# Predictions of a model fitted to DFT for materials that may not exist (not first-principles results)

Q: What does ML-r²SCAN shifted to the HSE06 gap give for tetragonal Ga2 In2 O23 Pr2 Sr1 Zn13 in I-42m?
A: The ordinary index no at 589 nm (E ⊥ c) is 2.0.

Q: What does ML-r2SCAN give for orthorhombic intermetallic Sc4RhIn in Pmmm?
A: The vl is 4.9 km/s.

Q: What does ML-r2SCAN give for tetragonal Co3 Fe4 Ru2 Sc2 Zr2 in P4mm?
A: The min. plasma freq. is 2.5 eV.

Q: What does ML-HSE06 give for CuHgPS4 in Pna21?
A: The predicted band gap including spin-orbit coupling is 2.2 eV.